Estimates for ideal, clean interfaces

When P63mc ZnO(0001)A on P-3m1 Nd2O3(0001) is calculated with ML-predicted r²SCAN+rVV10, the work of separation (WoS) is 2.55 J m-2.